Output of a DFT surrogate for known or invented materials (not calculations)

Ta65Zr31Mo4 glass / ML-r²SCAN (remark: a learned potential made the glass) / formation energy per atom 0.19 eV/atom
amorphous Si0.66Y0.25Mg0.09O0.949N0.557 / ML-r²SCAN+rVV10 (remark: a learned potential made the glass) / formation energy per atom -2.46 eV/atom
Zr69Mo20B11 glass / ML-r²SCAN (remark: a learned potential made the glass) / formation energy per atom 0.03 eV/atom
amorphous Ge88As12 / ML-r²SCAN+rVV10 (remark: a learned potential made the glass) / formation energy per atom 0.17 eV/atom
amorphous Si13Te51S36 / ML-r²SCAN+rVV10 (remark: a learned potential made the glass) / formation energy per atom -0.17 eV/atom
amorphous As26Se71S3 / ML-r²SCAN+rVV10 (remark: a learned potential made the glass) / formation energy per atom 0.02 eV/atom
amorphous Si81N19 (2.248 g/cc) / ML-r²SCAN+rVV10 (remark: a learned potential made the glass) / formation energy per atom -0.07 eV/atom
amorphous Sb7Te55Se38 / ML-r²SCAN+rVV10 (remark: a learned potential made the glass) / formation energy per atom 0.08 eV/atom
amorphous La78Ga22 oxide / ML-r²SCAN+rVV10 (remark: a learned potential made the glass) / formation energy per atom -3.35 eV/atom
amorphous Zr12Si21Te58S9 / ML-r²SCAN+rVV10 (remark: a learned potential made the glass) / formation energy per atom -0.23 eV/atom
amorphous 32.5Al2O3·41.1SiO2·26.5HfO2 / ML-r²SCAN+rVV10 (remark: a learned potential made the glass) / formation energy per atom -3.22 eV/atom
Nb41Cu28P31 glass / ML-r²SCAN (remark: a learned potential made the glass) / formation energy per atom -0.45 eV/atom
amorphous Zr37Si36Hf19Ta8 oxide / ML-r²SCAN+rVV10 (remark: a learned potential made the glass) / formation energy per atom -3.34 eV/atom
amorphous As46Te14Se40 / ML-r²SCAN+rVV10 (remark: a learned potential made the glass) / formation energy per atom 0.02 eV/atom
amorphous Al42B41Si17 at 2.628 g/cm³ / ML-r²SCAN+rVV10 (remark: a learned potential made the glass) / formation energy per atom 0.17 eV/atom
amorphous Ag17Sb7Te76 / ML-r²SCAN+rVV10 (remark: a learned potential made the glass) / formation energy per atom 0.07 eV/atom